Output of a DFT surrogate for real and hypothetical materials (not simulated directly)

Q: What does ML-r2SCAN+rVV10 give for cubic RuGe(110)/tetragonal Sr₂TiO₄(001) (remark: this method failed a lab check)?
A: The W_sep is 1.1 J m-2.

Q: What does ML-r2SCAN+rVV10 give for glassy 55Ta₂O₅–28.4La₂O₃–16.5SiO₂ (mol%) (remark: a learned potential made the glass)?
A: The E_form is -3.3 eV per atom.

Task: estimate the ML-r²SCAN result for SnSc on amorphous SiO2 (remark: a learned potential made the glass; this method failed a lab check).
Answer: effective metal work function 3.7 eV

Task: estimate the ML-r2SCAN with HSE06 band edges result for interstitial Li in Ba6Sr11GeO18 in I4/mcm (in the growth that favours it most) (remark: further charges may be stable).
Answer: defect formation energy at mid-gap 1.0 eV

Q: What does ML-r2SCAN+rVV10 with HSE06 band edges give for Si on P's site in CuIn3P2Te2 in P-4m2 (in the growth that favours it most) (remark: further charges may be stable)?
A: The defect formation energy at mid-gap is 0.9 eV.

Q: What does ML-r²SCAN give for Ti3B2S2 in P-6m2?
A: The bulk modulus K is 186 GPa.

Q: What does ML-r2SCAN+rVV10 give for amorphous Hf62Ag27Al11 oxide (remark: a learned potential made the glass)?
A: The E_form is -3.1 eV per atom.

Task: estimate the ML-r2SCAN+rVV10 with HSE06 band edges result for tetragonal Nb₅Te₄(100) on a tetragonal PbTiO₃(100) substrate (remark: this method failed a lab check).
Answer: electron injection barrier 1.0 eV

Task: estimate the ML-r²SCAN result for Ni₁₄MnTa in P4/mmm, no. 123.
Answer: predicted bandgap energy 0.0 eV

Q: What does ML-HSE06 give for cubic MoZnSr₂O₆?
A: The optical permittivity ε_opt is 4.5.

Task: estimate the ML-r²SCAN result for CaB₂TeO₆ in R3̄, no. 148.
Answer: electron band mass 1.3 m_e

Q: What does ML-r²SCAN give for the (001) surface of SnPPd10Rh4 in Cm?
A: The work function Φ is 4.8 eV.